{"formula": "MgCu2 (111) (Fd-3m) on LaBO3 (100) (Pnma)", "xc": "ML-r2SCAN+rVV10", "remark": "this method failed a lab check", "separation work [J m-2]": 1.26}
{"formula": "CrF6Tl2", "sg": "P-3m1, #164", "case": "(10-11) facet, from the bulk band edges", "xc": "ML-r2SCAN+U", "valence band maximum below the vacuum level [eV]": 7.22}
{"formula": "KLaTe3O11", "sg": "Pmm2", "xc": "ML-DFT (r2SCAN)", "hole effective mass m_p* [m₀]": 2.86}
{"formula": "two-layer Ca3Cu2O4Br2 slab", "xc": "ML-r2SCAN+rVV10", "remark": "this method failed a lab check", "interfacial work of separation [J m-2]": 0.301}
{"formula": "elemental gallium", "sg": "C2/m, #12", "case": "Hf as a dilute alloying solute", "xc": "ML-r2SCAN+rVV10", "solution enthalpy referenced to the pure solute element [eV]": -0.50}
{"formula": "As4La2Pt3Ru", "sg": "P-4m2, #115", "xc": "ML-DFT (r2SCAN)", "E_f [eV/atom]": -0.97}
{"formula": "β-Al1.25In0.5Ga0.25O3/β-Al1.25Ga0.75O3 on β-Al0.75Ga1.25O3(001)", "xc": "an ML model of a dielectric-dependent hybrid with spin–orbit coupling", "remark": "this method failed a lab check", "band offset VBM(β-Al1.25In0.5Ga0.25O3) − VBM(β-Al1.25Ga0.75O3) [eV]": 0.23}
{"formula": "potassium metaniobate", "sg": "Amm2, #38", "xc": "ML-hybrid DFT (HSE06)", "electronic dielectric constant": 4.47}
{"formula": "Ca6Sc3Mn4Fe9O32", "sg": "C2/c", "xc": "ML-hybrid DFT (HSE06)", "static k value": 18.9}
{"formula": "ordered K0.25Na0.5Rb0.25Cl", "sg": "P2/m, #10", "xc": "ML-hybrid DFT (HSE06)", "estimated energy gap [eV]": 6.33}
{"formula": "C12H15NaO3S", "sg": "C2", "xc": "ML-r2SCAN+rVV10", "hole effective mass m_p* [m₀]": 9.5}
{"formula": "B2FeO6Ti", "sg": "P2/c, #13", "xc": "ML-hybrid DFT (HSE06)", "estimated energy gap [eV]": 2.14}
{"formula": "calcium monoselenide", "sg": "P6_3/mmc, #194", "case": "(20-21) facet", "xc": "ML-DFT (r2SCAN)", "valence band maximum below the vacuum level [eV]": 4.85}
{"formula": "amorphous Si53Mg24La23 oxynitride with 43% N", "xc": "ML-r2SCAN+rVV10", "remark": "a learned potential made the glass", "ΔE_f [eV/atom]": -2.35}
{"formula": "Al2F8Ge", "sg": "P-3m1, #164", "xc": "ML-DFT (r2SCAN)", "effective mass of electrons [m₀]": 1.11}
{"formula": "ordered Hg0.25Cd0.75S", "sg": "P-43m, #215", "case": "(110) facet", "xc": "ML-DFT (r2SCAN)", "DFT-r2SCAN NH3 adsorption energy [eV]": -1.00}
{"formula": "Si0.44Al0.39Zr0.17Ox glass", "xc": "ML-DFT (r2SCAN)", "remark": "a learned potential made the glass", "low-frequency dielectric constant": 7.42}
{"formula": "VTc (100) (Pm-3m) on BeTe (110) (F-43m)", "xc": "ML-r2SCAN+rVV10", "remark": "this method failed a lab check", "separation work [J m-2]": 2.23}
{"formula": "yttrium(III) nitride", "sg": "Fm-3m, #225", "case": "C incorporated on the N sublattice (C_N)", "xc": "ML-hybrid DFT (HSE06)", "remark": "further charges may be stable", "(0/-1) acceptor level above the valence band [eV]": 0.70}
{"formula": "As3Mo3Si", "sg": "P6_3/m, #176", "xc": "ML-r2SCAN+rVV10", "G-modulus [GPa]": 69}
{"formula": "interface between FeLu and amorphous HfO2", "xc": "ML-DFT (r2SCAN)", "remark": "a learned potential made the glass", "unrelaxed W_ad [J m-2]": 3.32}
{"formula": "Bi8Ga3", "sg": "P-1, #2", "xc": "ML-r2SCAN+rVV10", "estimated energy gap [eV]": 0.00}
{"formula": "InLaMn2", "sg": "P-3m1, #164", "xc": "ML-DFT (r2SCAN)", "Drude plasma frequency [eV]": 2.32}
{"formula": "PdPb2/SiGe (110) stack", "xc": "ML-r2SCAN with HSE06 band edges", "remark": "this method failed a lab check", "n-type Schottky barrier [eV]": 0.79}
{"formula": "AgCdO4V", "sg": "Pnma, #62", "case": "300 K", "xc": "ML-DFT (r2SCAN)", "isotopically pure κ_ph [W/m·K]": 1.24}
{"formula": "amorphous Si43N57 at 2.403 g/cm³", "xc": "ML-DFT (r2SCAN)", "remark": "a learned potential made the glass", "low-frequency dielectric constant": 7.30}
{"formula": "BaGaHSi", "sg": "P3m1, #156", "case": "Al incorporated on the Si sublattice (Al_Si)", "xc": "ML-hybrid DFT (HSE06)", "remark": "further charges may be stable", "(0/-1) acceptor level above the valence band [eV]": 0.35}
{"formula": "Cd2H10MgRb2Si2", "sg": "P-1, #2", "xc": "ML-DFT (r2SCAN)", "G-modulus [GPa]": 7.8}
{"formula": "BiPd2Rh", "sg": "Pmma, #51", "case": "(100) facet", "xc": "ML-RPBE", "OH adsorption energy (RPBE) [eV]": 0.66}
{"formula": "Ca2Pd3Si", "sg": "R-3m, #166", "xc": "ML-DFT (r2SCAN)", "estimated energy gap [eV]": 0.00}
{"formula": "RbAtF4", "sg": "I4/mcm", "xc": "ML-r2SCAN+rVV10", "E_f [eV/atom]": -2.11}
{"formula": "Ba2H7O7Tl", "sg": "C2/c, #15", "xc": "ML-DFT (r2SCAN)", "bulk elastic modulus [GPa]": 45.4}